Surrogate-model predictions

{"compound": "Nb₃Au (100) grown on TaN (10-11) [P-62m]", "method": "ML-predicted r2SCAN+rVV10", "interface separation energy [J m-2]": 3.95}
{"compound": "P21/m HfS3(001) on Pm-3m K3OI(100)", "method": "ML-predicted r2SCAN+rVV10", "interface separation energy [J m-2]": 0.54}
{"compound": "P4/nmm BaZrN2(001) on F-43m GaP(110)", "method": "ML-predicted r2SCAN+rVV10", "interface separation energy [J m-2]": 0.61}
{"compound": "Fe₃Al₂Si₄ (010) grown on CaZn₂As₂ (0001)", "method": "ML-predicted r2SCAN+rVV10", "remark": "this method failed a lab check: work of separation", "interface separation energy [J m-2]": 1.96}
{"compound": "InGaN₂ (100) [wurtzite (11-20)] grown on SrSnO₃ (010)", "method": "ML-predicted r2SCAN+rVV10", "interface separation energy [J m-2]": 3.13}
{"compound": "WTe₂ (001) grown on V (110)", "method": "ML-predicted r2SCAN+rVV10", "interface separation energy [J m-2]": 1.81}
{"compound": "TiRu (110) grown on Ti (10-10)", "method": "ML-predicted r2SCAN+rVV10", "interface separation energy [J m-2]": 4.58}
{"compound": "bcc W (110) grown on Lu₂Si₂O₇ (010)", "method": "ML-predicted r2SCAN+rVV10", "remark": "this method failed a lab check: work of separation", "interface separation energy [J m-2]": 1.33}
{"compound": "P4/nmm BiOCl(001) on I-42m Cu2CdSnS4(001)", "method": "ML-predicted r2SCAN+rVV10", "interface separation energy [J m-2]": 0.38}
{"compound": "P4/nmm NdOBr(001) on Pnma SrZrO3(010)", "method": "ML-predicted r2SCAN+rVV10", "interface separation energy [J m-2]": 0.48}
{"compound": "CuPd (110) on a TaN-terminated TaN (0001) (ε-TaN type) substrate", "method": "ML-predicted r2SCAN+rVV10", "remark": "this method has passed no lab check, and failed one on pairs that react", "work of interfacial separation per unit area [J m-2]": 2.33}
{"compound": "Cmcm SnSe(010) on F-43m CdSe(100)", "method": "ML-predicted r2SCAN+rVV10", "interface separation energy [J m-2]": 0.44}